Output of a DFT surrogate for materials that may not exist.

Formula & Space group & Theory & Estimated band gap [eV] \\
\hline
Ru3Ge & Pm-3m & ML-r2SCAN meta-GGA & 0.00 \\
C8H12Cl4ZnN6 & P-1 & ML-r²SCAN+rVV10 & 3.96 \\
Y2C3Sb & P-1 & ML-r2SCAN meta-GGA & 0.00 \\
Rb2Tl2HgMg5Te8 & P212121 & ML-r²SCAN+rVV10 & 1.79 \\